Estimated by a model fitted to DFT

Pm-3n Cr3Si(111) on P63/mmc Zr(0001) was studied in surrogate r2SCAN+rVV10, where its W<sub>sep</sub> equals 4.95 J m⁻².
Within surrogate r2SCAN+rVV10, sodium lutetium sulfide (10-14) with a SrSn(111) overlayer (remark: this method failed a lab check: work of separation) is found to have a W<sub>sep</sub> of 0.63 J m⁻².
diplatinum silicide (101) with a LaRh(010) overlayer was studied in surrogate r2SCAN+rVV10, where its W<sub>sep</sub> equals 2.51 J m⁻².
Within surrogate r2SCAN+rVV10, copper(II) sulfide (0001) with a Sc<sub>5</sub>Ge<sub>3</sub>(10-10) overlayer is found to have a W<sub>sep</sub> of 3.7 J m⁻².
ZrRu(111) with a TbHg(111) overlayer was studied in surrogate r2SCAN+rVV10, where its W<sub>sep</sub> equals 3.58 J m⁻².
Within surrogate r2SCAN+rVV10, Nb<sub>3</sub>Pt(110) with a TmIn<sub>3</sub>(110) overlayer is found to have a W<sub>sep</sub> of 3.21 J m⁻².
Ga<sub>4</sub>GeO<sub>8</sub>(20-1) with a zinc metatitanate (0001) overlayer was studied in surrogate r2SCAN+rVV10, where its W<sub>sep</sub> equals 0.53 J m⁻².
the sodium tantalate (001)/CuZn(110) interface was studied in surrogate r2SCAN+rVV10 (remark: this method failed a lab check: a work of adhesion's change between two substrates), where its W<sub>sep</sub> equals 0.78 J m⁻².